Neural-network predictions (not first-principles results)

[ML-r2SCAN+rVV10 shifted to the HSE06 gap] Mn8H12Cl3N5Th (No. 3): threshold energy for direct absorption of 1 per micrometer = 2.6 eV
[ML-r2SCAN] HfMnMgO4 (No. 74), at 300 K: mode-heat-capacity-weighted average anharmonic linewidth as a percentage of frequency = 2.2